The numbers that follow are not calculations or measurements: all are machine-learned estimates of what the specified method would give. Some random noise has been added.

With ML-estimated r2SCAN, the solute segregation energy (energy with the dopant at its preferred interface site less that with it in the semiconductor) for the H_i defect at the interface of Pt5Ga3 on Si(001) (remark: an idealized interface) is about -0.88 eV.
ML-estimated r2SCAN predicts the solute segregation energy (energy with the dopant at its preferred interface site less that with it in the semiconductor) for the W interstitial at the boundary between Si(001) and a film of amorphous SnO2 (remark: an idealized interface; a learned potential made the glass) to be -0.1 eV.
If ML-estimated r2SCAN is used for amorphous Ho2Si2O7 on Si(001) with an extra Au atom between lattice sites at the interface (remark: an idealized interface; a learned potential made the glass), the resulting bulk-to-interface transfer energy (dopant energy at the best interface site minus that in the semiconductor) is about -1.2 eV.
Applied to Ru on Ge(001) with a single Ru interstitial at the interface (remark: an idealized interface), ML-estimated r2SCAN gives the dopant segregation energy (positive if the dopant prefers the semiconductor interior to every interface site) as -2.44 eV.
For the Au(001)/Hf-ended SrHfO3(101) (orthorhombic perovskite structure) interface with F at a dose of 6.0e14 cm^-2 (remark: this method failed a lab check: a work of adhesion's change between two substrates), ML-estimated r2SCAN+rVV10 gives the relaxed adhesion energy (work per area to split the interface, minimized over which surface keeps the impurity) as about 1.91 J/m2.
For the 1NN complex of a single W interstitial with Bi substituting for Te in ZnTe (remark: all defects neutral), we find the ML-estimated HSE06 defect-pair binding energy to be 2.4 eV.
The defect-defect binding energy that ML-estimated HSE06 assigns to the 1NN complex of Ru at a site normally held by Ge with an interstitial Ta atom in SiGe (F-43m) (remark: all defects neutral) is 1.7 eV.
The table lists the ML-estimated r2SCAN dopant segregation energy for interstitial H at the plane of contact between NbIr and Si(110) (remark: an idealized interface) as -1.0 eV.
Within the ML-estimated r2SCAN approximation, the interfacial segregation energy (energy at the preferred interface site, taking the semiconductor interior as zero) for Pd at an interstitial site at the boundary between Si(110) and a film of Ti3Ir (relaxed from COD 1537950) (remark: an idealized interface) takes the value about -1.50 eV.
For the work of separation (relaxed separated slabs minus the joined interface, per unit area, with the impurity on its preferred side) of W(110) deposited over S at 3.4 atoms per nm² on V-ended V3Si(001) (A15 structure) (remark: this method has passed no lab check, and failed one on pairs that react), ML-estimated r2SCAN+rVV10 yields 2.9 J/m2.
The ML-estimated r2SCAN prediction for the interfacial segregation energy of the W_i defect at the junction of In and Si(110) (remark: an idealized interface) is about -1.7 eV.
The ML-estimated r2SCAN prediction for the dopant segregation energy (positive if the dopant prefers the semiconductor interior to every interface site) of the Sc5Si3/SiGe(001) heterointerface hosting the C_Si substitutional defect (remark: an idealized interface) is about -1.7 eV.
With exchange and correlation described by ML-estimated r2SCAN+rVV10, the work of separation (relaxed, with the impurity staying on whichever surface gives the lower energy) for the Ru(0001)-on-litharge-type PbO(001) interface carrying 7.4e14 atoms/cm² of F (remark: this method failed a lab check: a work of adhesion's change between two substrates) is 0.9 J/m2.
The binding energy (cost of moving the two defects far apart, all species neutral) obtained with ML-estimated HSE06 for the 1NN complex of In occupying one Al site with one Ru atom in an interstitial position in AlAs is 0.4 eV.
